Machine-learning estimates, not calculations

compound	space group	case	theory	result
HfO2	P21/c	interstitial Si atom [+2], monoclinic	ML-predicted HSE06	rate-limiting migration barrier 2.81 eV
ZrO2	-	Na_i in the +1 charge state, monoclinic	estimated r2SCAN	energy barrier for diffusion (excluding formation) 2.03 eV
SiC	F-43m	interstitial Au diffusion, 3C, charge -1	surrogate r2SCAN	diffusion barrier 1.74 eV
AlAs	F-43m	tungsten migration by the interstitial mechanism, zinc-blende, charge +2	surrogate r2SCAN	energy barrier for diffusion (excluding formation) 1.46 eV
silicon	-	-2 state of H_Si with a neighbouring V_Si	ML-r2SCAN	migration barrier 1.73 eV
SnO2	P42/mnm	+1 state of interstitially diffusing Ga, rutile	surrogate r2SCAN	migration barrier 0.61 eV